ML estimates for possibly hypothetical materials (not calculations).

Compound  Space group  Method  Hole effective mass [m_0]
tetragonal SrLaS2F  P4/nmm  ML-r²SCAN+rVV10  1.81
ZnFeNbO4F2  Pm  ML-r²SCAN+U  3.6
tetragonal CsNdCdO3  P-4m2  ML-r²SCAN+rVV10  2.22
triclinic Pb2AcBr2F5  P1  ML-r²SCAN  1.91
rhombohedral Rb10Co2OsO8  R3m  ML-r²SCAN  36
Ag3Au2ClF12  P-1  ML-r²SCAN  6.4
orthorhombic Zn3WN4  Pbca  ML-r²SCAN  1.63
Li5TlP2Se7  I4/mmm  ML-r²SCAN+rVV10  0.90
monoclinic MnP2O8  C2/c  ML-r²SCAN+U  9.0
monoclinic CaB2S4  Cc  ML-r²SCAN  1.86
trigonal ZnGeS2  P3m1  ML-r²SCAN  0.77
rhombohedral Ca9Mg3Cr4N16  R-3m  ML-r²SCAN  2.23
monoclinic MgMnGe2O6  C2/c  ML-r²SCAN+U  9.7
monoclinic K3Li2PuO6  C2/m  ML-r²SCAN  4.3
trigonal SrB12H12  P31c  ML-r²SCAN  8.6
triclinic BaCu(SeO4)2  P-1  ML-r²SCAN  11.8
Np2O2S  P-3m1  ML-r²SCAN  6.4
monoclinic K15Na10V2Rh3F45  P21/c  ML-r²SCAN  35
rhombohedral MgHg2O2  R-3m  ML-r²SCAN  0.66
YbBi2O4Br  P4/mmm  ML-r²SCAN  1.70
orthorhombic SrCuSbS3  Pmn21  ML-r²SCAN+rVV10  1.99
orthorhombic SrRh2O4  Pnma  ML-r²SCAN  5.7
triclinic CuSb6O8(SO4)2  P-1  ML-r²SCAN+rVV10  7.3
monoclinic Cu(IO3)2  P21/m  ML-r²SCAN  9.4